Surrogate-model predictions

Calculations on the chlorine-carbon pair (Cl_O–Cᵢ) in theta-Al₂O₃ with surrogate HSE06 (remark: shallow levels aren't counted) yield a charge-state transition level (0/-1) referenced to the VBM of 4.34 eV. Calculations on the phosphorus-iron pair (P_Te–Feᵢ) in CdTe with surrogate HSE06 (remark: shallow levels aren't counted) yield a charge-state transition level (0/-1) referenced to the VBM of 1.33 eV. With ML-predicted HSE06, we obtain for the copper-vacancy pair (Cu_In–V_In) in InP (remark: shallow levels aren't counted) a charge-state transition level (+1/0) referenced to the VBM of 0.18 eV. Calculations on the oxygen-tantalum pair (O_N–Ta_Al) in AlN with estimated HSE06 (remark: shallow levels aren't counted) yield a charge-state transition level (+2/+1) referenced to the VBM of 3.27 eV. Calculations on the oxygen-strontium pair (O_Hf–Sr_Si) in hafnon (HfO₄Si) with surrogate HSE06 (remark: shallow levels aren't counted) yield a charge-state transition level (-6/-7) referenced to the VBM of 7.03 eV. With ML-HSE06, we obtain for the carbon-silicon pair (C_Hf–Si_Hf) in ferroelectric orthorhombic HfO₂ (remark: shallow levels aren't counted) a charge-state transition level (-4/-6) referenced to the VBM of 5.49 eV. With surrogate HSE06, we obtain for the carbon-germanium pair (C_O–Ge_Hf) in ordered Hf₀.₅Zr₀.₅O₂ (Pc) (ordered alloy structure) (remark: shallow levels aren't counted) a charge-state transition level (-2/-3) referenced to the VBM of 5.41 eV. With estimated HSE06, we obtain for the boron-yttrium pair (B_Sn–Y_Sn) in rutile O₂Sn (remark: shallow levels aren't counted) a charge-state transition level (+2/+1) referenced to the VBM of 0.06 eV. With surrogate HSE06, we obtain for the beryllium-oxygen pair (Be_C–Oᵢ) in diamond (C) (remark: shallow levels aren't counted) a charge-state transition level (+1/0) referenced to the VBM of 0.79 eV. Calculations on the boron-fluorine pair (B_Sn–Fᵢ) in α-OSn with surrogate HSE06 (remark: shallow levels aren't counted) yield a charge-state transition level (+1/0) referenced to the VBM of 0.06 eV. With ML-estimated HSE06, we obtain for the indium-nitrogen pair (In_Si–Nᵢ) in 4H-CSi (remark: shallow levels aren't counted) a charge-state transition level (+1/0) referenced to the VBM of 0.55 eV. With ML-predicted HSE06, we obtain for a pair made of hydrogen at an interstitial site and vanadium at an interstitial site in wurtzite BeO (P6₃mc) (remark: shallow levels aren't counted) a charge-state transition level (+3/+2) referenced to the VBM of 2.84 eV.